# ML estimates for known or invented materials (not first-principles results)

Within an ML model of a learned potential, non-crystalline Y0.5Si0.29Sr0.21O1.54 is found to have a density (d) of 4.33 g cm⁻³.
amorphous Al87Se10Ta3 oxide was studied in an ML model of a learned potential, where its density (d) equals 3.34 g cm⁻³.
amorphous Al31S18Se51 was studied in an ML model of a learned potential, where its density (d) equals 3.45 g cm⁻³.
amorphous Ge13S87 was studied in an ML model of a learned potential, where its density (d) equals 2.15 g cm⁻³.